At the ML-r²SCAN level, ScMn3Co6Ir10Rh3 in P-1 shows an estimated E$_{gap}$ of 0.0 eV.
At the ML-r²SCAN level, the neutral N vacancy in trigonal NaZr$_{2}$NS$_{2}$ in No. 164 (N-rich chemical potentials) shows an E$_{form}$ of 4.0 eV.
According to ML-r2SCAN+rVV10 with HSE06 band edges, HfSiS(001) (P4/nmm) on IrF$_{3}$(0001) (R-3c) (remark: this method failed a lab check) has a Schottky barrier to the conduction band of 1.8 eV.
At the ML-r2SCAN+rVV10 level, LiIrSe2 in P-3m1 shows a shear modulus of elasticity of 40 GPa.
At the ML-r2SCAN+rVV10 with HSE06 band edges level, the Ir(100)–single-layer α-In$_{2}$Se$_{3}$ (octahedral In down) interface (remark: this method failed a lab check) shows a Schottky barrier to the conduction band of 0.0 eV.
According to ML-r2SCAN+rVV10 with HSE06 band edges, Cu$_{3}$Au(111)/LaGaO$_{3}$(120) has a Schottky barrier to the conduction band of 2.6 eV.
According to an ML model of the study of adsorption in HSE06+D4 (starting from r2SCAN's structures), a (102)-oriented surface of tetragonal Ag$_{2}$S in No. 96 has an adsorption energy of carbon from HSE06 with the D4 dispersion correction of 4.8 eV.
According to an ML model of a dielectric-dependent hybrid with spin–orbit coupling, the Ca$_{0.5}$Pb$_{0.5}$Zr$_{0.75}$Sn$_{0.25}$O$_{3}$/CaZr$_{0.75}$Hf$_{0.25}$O$_{3}$ heterojunction, pseudomorphic on Ba$_{0.5}$Sr$_{0.5}$HfO$_{3}$(001) (remark: this method failed a lab check) has a VBO (Ca$_{0.5}$Pb$_{0.5}$Zr$_{0.75}$Sn$_{0.25}$O$_{3}$ relative to CaZr$_{0.75}$Hf$_{0.25}$O$_{3}$) of 1.2 eV.